Surrogate-model predictions

Within estimated r²SCAN+rVV10, Fe(111) [Im-3m] on Bi2Se3(0001) [R-3m] (remark: this method failed a lab check: work of separation) is found to have an ideal work of separation (W_sep) of 1.72 J m-2. Cu6Sn5(001) [C2/c] on MnGa(001) [P4/mmm] was studied in estimated r²SCAN+rVV10, where its ideal work of separation (W_sep) equals 2.79 J m-2.